Estimates, from a fitted model

# ML-estimated Debye temperature [K]; ML-estimated formation enthalpy [eV atom⁻¹]; ML-estimated average volume per atom [Å³]; ML-estimated highest phonon frequency [cm⁻¹]; ML-estimated bulk modulus [GPa]
RbCd4P3 is 217 -0.30 24.9 270 40.4
TiNiPb (F-43m) is 321 -0.33 18.12 230 118
SrMn2Bi2 is 185 -0.38 29.5 190 37.1
Zn2Fe2S2O3 (P-3m1) is 359 -1.3 14.05 580 96
K0.05Rb3.95S6 is 189 -1.0 30.6 470 17.4
SrZnBi2 is 168 -0.54 29.6 150 39.8
Ca0.98Mg0.02N2 is 421 -0.54 13.21 1500 86
As7Cd2Os2 is 302 -0.19 19.36 290 110
TiPt2In is 211 -0.69 16.41 200 178
Li3FeSb4Pd3Pt is 235 -0.58 17.70 300 93
Tl2S3 is 142 -0.24 25.8 390 23.9
Sc2Ir2O7 is 448 -2.3 10.87 710 222
NdAg0.2Cu0.2Se2 is 236 -1.7 24.5 230 65
CaBe2Sb2 is 320 -0.43 21.7 450 57
SrCo is 163 0.08 31.0 280 24.2
Ca0.64Sr0.36Pd3P is 230 -0.9 17.06 340 113
IrCuAs2 (P4/nmm) is 238 -0.28 16.47 270 131
NbNi2Ge is 235 -0.43 13.13 230 182
GdSb2O4Br is 301 -2.2 16.79 570 72
SrCu2As1.7Sb0.3 is 229 -0.58 19.51 200 63
Te2Ir0.98Pt0.02 (P-3m1) is 190 -0.28 23.7 190 65
KSn2PdRh2Au3 is 191 -0.34 19.44 230 102
CaZn2F6 (P-31m) is 395 -3.2 12.78 490 77
CeMnSb3 is 204 -0.67 25.6 200 60